According to ML-r2SCAN, YPt3 on Ge(111) has an interface energy E_int of 0.0 J m-2. At the ML-r2SCAN level, a TiSi contact to ZnTe (001) shows an interface energy E_int of 0.9 J m-2. According to ML-r2SCAN, Re on InP(001) has an interface energy E_int of 0.9 J m-2. According to ML-r2SCAN, a Ca contact to AlGaN2 (000-1) has an interface energy E_int of -0.1 J m-2. At the ML-r2SCAN level, a TaPt3 contact to Cd2SeTe (110) shows an interface energy E_int of 1.2 J m-2. According to ML-r2SCAN, a CoSi2 contact to GaN (0001) has an interface energy E_int of 1.4 J m-2. At the ML-r2SCAN level, an YNi3 contact to ZnO (0001) shows an interface energy E_int of -3.4 J m-2. At the ML-r2SCAN level, a Ga contact to BAs (001) shows an interface energy E_int of 0.6 J m-2. At the ML-r2SCAN level, a La2Sn5 contact to β-Ga2O3 (-201) shows an interface energy E_int of -1.7 J m-2. At the ML-r2SCAN level, a ScAs contact to SiGe (110) shows an interface energy E_int of 1.0 J m-2. According to ML-r2SCAN, a Be4B contact to Si (100), with segregated Sn has an interface energy E_int of 1.4 J m-2. According to ML-r2SCAN, a ScSb contact to 3C-SiC (100) has an interface energy E_int of 2.0 J m-2. According to ML-r2SCAN, a TaSn2 contact to CdZnTe2 (110) has an interface energy E_int of 0.8 J m-2. At the ML-r2SCAN level, a ZrIr2 contact to O-terminated diamond (110) shows an interface energy E_int of -0.2 J m-2. According to ML-r2SCAN, YB12 on InGaP2(110) has an interface energy E_int of 1.5 J m-2. According to ML-r2SCAN, a K contact to AlGaN2 (000-1) has an interface energy E_int of 1.9 J m-2.